Predictions of a model fitted to DFT for real and hypothetical materials (not first-principles results):

Compound, Symmetry, System, Functional, Remark, Result
zinc on an aluminum nitride (000-1) substrate, -, -, ML-DFT-r2SCAN, -, interfacial energy 1.64 J m-2
C3H18N3K3O9S3, R-3, -, ML-DFT-HSE06, -, predicted energy band gap 4.73 eV
Ca3AgScGeO4, "P4/nmm, no. 129", -, ML-r²SCAN+rVV10, -, ΔHf -2.64 eV/atom
intermetallic CeAlBi, "F-43m, no. 216", -, ML-DFT-r2SCAN, -, bulk modulus B 49.5 GPa
(10-13)-oriented intermetallic LaZrRe3Ga surface, "P6_3mc, no. 186", -, ML-DFT-r2SCAN, -, surface energy σ 1.98 J m-2
ZnCrO4·H2O, P21/c, -, ML-DFT-r2SCAN, without LO-TO splitting, ω_max(Γ) 3550 cm⁻¹
zirconium trisulfide monolayer/nickel disilicide (110), -, -, ML-r²SCAN+rVV10 with HSE06 band edges, this method failed a lab check, n-SBH 0.10 eV
KLaZnS3, Cmcm, -, ML-DFT-r2SCAN, -, effective mass of electrons 0.67 m₀
non-crystalline In2O3-MgO-SnO2-Sc2O3 (molar ratio 41.6:30.7:23.4:4.4), -, -, ML-DFT-r2SCAN, a learned potential made the glass, εs 15.1
(10-1)-oriented intermetallic Y3Au4In7 surface, "C2/m, no. 12", -, ML-DFT-r2SCAN, -, WF 4.06 eV
Sn, "Fm-3m, no. 225", isolated W impurity, ML-DFT-r2SCAN, -, solution energy referenced to the solute's elemental chemical potential 3.20 eV
CoSn3O7 (cobalt tin oxide), "P-1, no. 2", V_Co center, ML-DD-RSH-CAM, further charges may be stable, acceptor ionization energy (1-/0) 2.35 eV